Read every value below as a machine-learned estimate of what the stated method would give, not as a calculation or measurement. Some random noise has been added.

In the ML-estimated HSE06 description of SnO containing the Zn_Sn substitutional defect and Cl substituting for O as nearest neighbours, the association energy (energy released on pairing, with all species neutral) is about 1.1 eV.
What does ML-estimated HSE06 give for the neutral-pair binding energy (positive when the pair is more stable than its separate neutral parts) of a complex of W substituting for Ga and an interstitial Ta atom at nearest-neighbour separation in InGaZnO4 (P2/m)? -0.6 eV.
Evaluating the pair binding energy (energy of the isolated neutral defects minus that of the neutral pair) for B at an interstitial site next to the As-on-O substitution in ZrO2 (P21/c) with ML-estimated HSE06 gives 3.0 eV.
Note on a complex of Ge substituting for N and a single O vacancy at nearest-neighbour separation in orthorhombic Si2N2O: binding energy (separated minus paired, all defects neutral) with ML-estimated HSE06 is about 2.8 eV.
The pair binding energy (neutral charge states, negative if unbound) for an interstitial Ti atom adjacent to interstitial Ta in zinc-blende CdTe, according to ML-estimated HSE06, is 2.3 eV.
ML-estimated HSE06 predicts the pair binding energy for the 1NN complex of the Hf-on-W substitution with Cl substituting for Se in WSe2 (P63/mmc) (remark: all defects neutral) to be about 2.0 eV.
Property: pair binding energy (energy of the isolated neutral defects minus that of the neutral pair); system: a single Sb atom replacing O in the first coordination shell of one Ca atom in place of a host N atom in orthorhombic Si2N2O; ML-estimated HSE06 value: about 1.56 eV.
[ML-estimated HSE06] The defect-defect binding energy for the Si vacancy and a single Pt interstitial on neighbouring sites in HfSiO4 (I41/amd) (remark: all defects neutral) is about 9.9 eV.
Evaluating the pair binding energy (neutral charge states, negative if unbound) for the Cd_Be substitutional defect in the first coordination shell of an interstitial Zn atom in wurtzite BeO with ML-estimated HSE06 gives about 0.86 eV.
The predicted defect-defect binding energy for a pair of adjacent defects in bulk 2H-WS2 comprising the S monovacancy and a single Cu atom replacing W (remark: all defects neutral), using ML-estimated HSE06, is 1.4 eV.
The ML-estimated HSE06 prediction for the binding energy (drop in energy from two distant neutral defects to one neutral pair) of a vacant Si site and Cr occupying one Si site on neighbouring sites in SiC (F-43m) is about 1.4 eV.
The ML-estimated HSE06 number for the pairing energy (isolated neutral defects minus neutral pair, positive if bound) of substitutional Ni on the In site immediately neighbouring one Co atom in an interstitial position in zinc-blende InP is about 0.97 eV.
The ML-estimated HSE06 result for the binding energy (neutral pair relative to its separate neutral parts, positive if bound) of an empty La lattice site adjacent to Ta substituting for La in hexagonal La2O3 is about 4.56 eV.
Property: binding energy (cost of moving the two defects far apart, all species neutral); system: the W-on-Si substitution adjacent to Li substituting for Si in zircon, ZrSiO4; ML-estimated HSE06 value: about 3.4 eV.
Checked the ML-estimated HSE06 pairing energy (isolated neutral defects minus neutral pair, positive if bound) for a single Ag interstitial and a single P atom replacing O in adjacent positions in the rutile GeO2 lattice and got 2.7 eV.
For the nearest-neighbour configuration of one Ba atom in place of a host Hf atom and the Mo_Hf substitutional defect in polar orthorhombic HfO2, we find the ML-estimated HSE06 complex binding energy (sum of the two neutral formation energies minus that of the neutral pair) to be 2.0 eV.
The ML-estimated HSE06 functional places the pair binding energy for substitutional Cr on the Be site adjacent to a vacant Be site in wurtzite BeO (remark: all defects neutral) at 8.4 eV.
